Rough figures, taken from calculations and perturbed at random.

Using approximate r2SCAN+rVV10 with HSE06 band edges, we find that the hole Schottky barrier for the tetragonal ZrSiSe(001)/tetragonal CdSnAs2(110) contact (remark: this method failed a lab check: a barrier's change between two metals on one substrate) is 0.0 eV.
Approximate r2SCAN with HSE06 band edges predicts the hole Schottky barrier for the crystalline Ti3HfC4/amorphous HfO2 interface, with 2 interfacial O atoms per nm² (remark: a learned potential made the glass; doubtful) to be 4.3 eV.
The approximate r2SCAN with HSE06 band edges number for the hole Schottky barrier of the crystalline Nb3WC4/amorphous HfO2 interface (remark: a learned potential made the glass; doubtful) is about 4.69 eV.
In the case of the AlGaN2(0001)/NbPtSi interface (remark: this method failed its lab check), the hole Schottky barrier from approximate r2SCAN with HSE06 band edges is 2.53 eV.
The hole Schottky barrier for the GaN(10-10)/NiZn interface (remark: this method failed its lab check), according to approximate r2SCAN with HSE06 band edges, is about 1.69 eV.
With exchange and correlation described by approximate r2SCAN with HSE06 band edges, the hole Schottky barrier for the AlSb(001)/MnCu2Al interface (remark: this method failed its lab check) is about 0.9 eV.
Turning to an amorphous Ga2Zr2O7/Si stack (remark: a learned potential made the glass; this method failed its lab check), the approximate r2SCAN with hybrid band edges valence band discontinuity ΔEv (positive if higher in Si) amounts to 3.6 eV.
For the hole Schottky barrier of the hexagonal PtSb(10-10)/cubic Na2O(111) contact (remark: this method failed a lab check: a barrier's change between two metals on one substrate), approximate r2SCAN+rVV10 with HSE06 band edges yields about 1.4 eV.
Evaluating the hole Schottky barrier for the cubic AuZn(100)/cubic YN(100) contact (remark: this method failed a lab check: a barrier's change between two metals on one substrate) with approximate r2SCAN+rVV10 with HSE06 band edges gives about 1.4 eV.
In the case of the cubic ZrC(100)/tetragonal Cu2ZnSiTe4(001) contact (remark: this method failed a lab check: a barrier's change between two metals on one substrate), the hole Schottky barrier from approximate r2SCAN+rVV10 with HSE06 band edges is 0.50 eV.
Based on approximate r2SCAN with HSE06 band edges, the hole Schottky barrier for the crystalline Mo3Ru/amorphous ZrO2 interface (remark: a learned potential made the glass; doubtful) is estimated at 4.1 eV.
Q: What is the approximate r2SCAN with HSE06 band edges hole Schottky barrier for the 3C-SiC(001)/AuGa interface (remark: this method failed its lab check)? A: about 1.86 eV.
Here the valence band discontinuity ΔEv (positive if higher in MoS2) for an amorphous Si0.6Ga0.4O1.8/ML MoS2 stack (remark: a learned potential made the glass; this method failed its lab check) is given by approximate r2SCAN with hybrid band edges as about 3.81 eV.
Using approximate r2SCAN with HSE06 band edges, we find that the hole Schottky barrier for the c-BN(001)/TiN interface (remark: this method failed its lab check) is about 3.48 eV.
For the tetragonal NbRu(111)/tetragonal TmOI(001) contact (remark: this method failed a lab check: a barrier's change between two metals on one substrate; 4f levels left out), the hole Schottky barrier expected from approximate r2SCAN+rVV10 with HSE06 band edges is 3.76 eV.
Going by approximate r2SCAN+rVV10 with HSE06 band edges, the hole Schottky barrier for ML arsenene contacted by NiAl(110) (remark: the sheet didn't stay whole; this method failed a lab check: a barrier's change between two contacts, against spectra) should be about 1.5 eV.
At the approximate r2SCAN+rVV10 with HSE06 band edges level, the hole Schottky barrier for ML α-In2Se3 (octahedral In down) contacted by Al(111) (remark: this method failed a lab check: a barrier's change between two contacts, against spectra) is about 1.75 eV.
